Surrogate-model predictions

Compound & Theory & Work of separation [J/m²] \\
\hline
Nb$_3$Pt(100) deposited on Ta$_2$AlC(0001) & estimated r²SCAN+rVV10 & 5.43 \\
YCo$_5$(11-21) deposited on NbB$_2$(10-11) & estimated r²SCAN+rVV10 & 3.89 \\
ScB$_{12}$(110) deposited on TmMg(110) & estimated r²SCAN+rVV10 & 4.07 \\
PtP$_2$(110) deposited on Sb$_2$Se$_3$(101) & estimated r²SCAN+rVV10 & 0.85 \\
P4/mbm Mo3B2(100) on P4/mmm TiAlN2(001) [rock salt (100)] & estimated r²SCAN+rVV10 & 3.08 \\
Th(111) deposited on Tm(0001) & estimated r²SCAN+rVV10 & 2.48 \\
YNbO$_4$(010) deposited on Si(110) & estimated r²SCAN+rVV10 & 1.03 \\
Fd-3m PrMg2(100) on Fm-3m NbN(100) & estimated r²SCAN+rVV10 & 2.2 \\